| Formula | Symmetry | Functional | Efficiency of an ideal solar cell 0.5 μm thick by direct absorption [%] |
|---|---|---|---|
| rhombohedral LiCrSn(PO4)3 | R-3 | ML-r2SCAN+U shifted to the HSE06 gap | 13.7 |
| monoclinic C9H7BrN2O4 | P2_1 | ML-r2SCAN shifted to the HSE06 gap + SOC | 3.5 |
| AlSiNbO6 | P42nm | ML-r2SCAN+U shifted to the HSE06 gap | 0.0 |
| trigonal CaPb2I6 | P-31m | ML-r2SCAN+U+rVV10 shifted to the HSE06 gap | 1.4 |
| monoclinic C14H9NOGe | P2_1 | ML-r2SCAN+rVV10 shifted to the HSE06 gap | 3.0 |
| LiNi2GaF8 | P21/c | ML-r2SCAN+U shifted to the HSE06 gap | 0.0 |
| Ti4TaNbO13 | P2/m | ML-r2SCAN shifted to the HSE06 gap | 0.3 |
| monoclinic YTiF7 | C2 | ML-r2SCAN shifted to the HSE06 gap | 0.0 |
| rhombohedral BiPuCl6 | R-3 | ML-r2SCAN+rVV10 shifted to the HSE06 gap | 0.2 |
| monoclinic PbSnSi2O6 | C2/c | ML-r2SCAN shifted to the HSE06 gap | 0.6 |
| orthorhombic AgC4N6 | Pnma | ML-r2SCAN shifted to the HSE06 gap | 4.6 |
| Mg2CN2 | P-1 | ML-r2SCAN+rVV10 shifted to the HSE06 gap | 3.0 |
| CsTl2Ga3F12 | R-3m | ML-r2SCAN shifted to the HSE06 gap | 0.0 |
| orthorhombic PbGd2ZrO7 | Imma | ML-r2SCAN shifted to the HSE06 gap | 1.1 |
| BiCuPtTe3 | P212121 | ML-r2SCAN shifted to the HSE06 gap | 16.0 |
| rhombohedral Sr4GeBr2N2F3 | R-3m | ML-r2SCAN shifted to the HSE06 gap | 7.3 |
| orthorhombic BaB4S7 | Pmn2_1 | ML-r2SCAN shifted to the HSE06 gap | 0.1 |
| NaBiOS | R3m | ML-r2SCAN+rVV10 shifted to the HSE06 gap | 4.8 |
| monoclinic BiI2Br | C2/m | ML-r2SCAN shifted to the HSE06 gap + SOC | 17.9 |
| monoclinic La2AlCrSe6 | P2_1/c | ML-r2SCAN shifted to the HSE06 gap | 21.8 |
| cubic Nd2Pd2O7 | Fd-3m | ML-r2SCAN shifted to the HSE06 gap | 7.9 |
| monoclinic Zn2Sn2SbP3 | C2 | ML-r2SCAN shifted to the HSE06 gap | 28.4 |
| rhombohedral Cu2GaVO6 | R3 | ML-r2SCAN+U shifted to the HSE06 gap | 6.6 |
| orthorhombic Ra2SO3 | Immm | ML-r2SCAN shifted to the HSE06 gap | 0.3 |